Learned estimates of DFT results for possibly hypothetical materials.

Compound  Symmetry  Case  Functional  Remark  Result
hexagonal Mg6AgSn  P-6m2  (0001) surface  ML-r2SCAN  -  γ_surf 0.59 J m-2
monoclinic manganese sulphate  P2/c  (010) surface, from the bulk band edges  ML-HSE06  -  ionization potential 7.72 eV
tetragonal NbMn2  I4_122  (110) surface  ML-r2SCAN  -  γ_surf 2.28 J m-2
ML MoTe2 contacted by WSi2(110)  -  -  ML-r²SCAN+rVV10 with HSE06 band edges  this method failed a lab check  electron Schottky barrier 0.55 eV
triclinic Rb2Ba3RhTa3O13  P1  -  ML-r2SCAN  -  me* 0.64 mₑ
monoclinic NaTl2BiF6  C2/c  F vacancy diffusion, ion charge: -1, path: the easiest  ML-HSE06 on a learned potential's paths  -  migration energy 0.14 eV
amorphous Si81Ga19 oxide  -  -  ML-r²SCAN+rVV10  a learned potential made the glass  modulus of elasticity in tension 64 GPa
glassy Ge15Si13Sb8Se28S36  -  -  ML-r²SCAN+D3  a learned potential made the glass  predicted band gap excluding tail states 2.10 eV